Read every value below as a machine-learned estimate of what the stated method would give, not as a calculation or measurement. Some random noise has been added.

Entry for the CuAu (101)/tantalum carbide (001) boundary decorated with 5.0e14 carbon atoms per square centimetre (remark: not checked against measurements): ML-predicted r2SCAN film-substrate work of separation (including relaxation, with the impurity remaining on the surface where it is more stable) = 1.2 J m⁻².
For an interface between YGe (CrB type) and silicon (001) containing the Al_i defect (remark: an idealized interface), ML-predicted r2SCAN gives the segregation energy (dopant energy at the best interface site minus that inside the semiconductor) as about -2.3 eV.
Question: For bismuth (0001) deposited over chlorine impurities at 5.3e14 cm⁻² on nickel monosilicide (111) (remark: not checked against measurements), what is the relaxed film-substrate work of separation in ML-predicted r2SCAN? Answer: 0.0 J m⁻².
For a single molybdenum interstitial at the interface of gold on silicon (110) (remark: an idealized interface), the bulk-to-interface segregation energy at the ML-predicted r2SCAN level of theory is about -1.2 eV.
In this work, the binding energy (positive = bound) for neutral defects for Al on Zn's site next to interstitial Na in zinc-blende ZnS (F-43m) at the ML-predicted HSE06 level is about 0.22 eV.
For the Sb-Fe pair (Sb_As–Fe_i) in CuAu-type In0.5Ga0.5As (an ordered alloy), the association energy for neutral pair from neutral constituents (isolated defects minus complex) expected from ML-predicted HSE06 is 0.5 eV.
With ML-predicted r2SCAN+rVV10, the relaxed separation work for tungsten (110) on Ta-terminated tungsten carbide-structured tantalum nitride (0001) with 3/4 ML of hydrogen between them (remark: this method has passed no lab check, and failed one on pairs that react) is 3.95 J m⁻².
System: a F interstitial next to an Al-for-Si substitution in zinc-blende Si0.5Ge0.5 (ordered alloy); functional: ML-predicted HSE06; pairing energy (positive = bound) for neutral pair from neutral constituents: 0.9 eV.
In the ML-predicted r2SCAN description of the Cr_i defect where ScRh meets SiGe (110) (remark: an idealized interface), the best-site segregation energy is -1.35 eV.
Our ML-predicted r2SCAN+rVV10 estimate of the work of adhesion (energy per area to part the interface into relaxed surfaces, leaving the impurity where the energy is lower) for the iridium (111)/baddeleyite-structured zirconia (001) stack with silicon at 0.62 monolayer coverage between the layers (remark: this method failed a lab check: a work of adhesion's change between two substrates) is 2.0 J m⁻².
The ML-predicted r2SCAN+rVV10 result for the work of separation after relaxation of the beryllium (0001)/yttrium diboride (10$\bar{1}$1) interface after the addition of carbon at 1/4 monolayer coverage (remark: this method has passed no lab check, and failed one on pairs that react) is 2.6 J m⁻².
Modelling the F_i defect attached to a dopant-vacancy complex of composition Ga4V in α-Ge with ML-predicted HSE06, one finds that the trapping energy (energy released when the neutral cluster binds one more neutral interstitial) is about 2.59 eV.
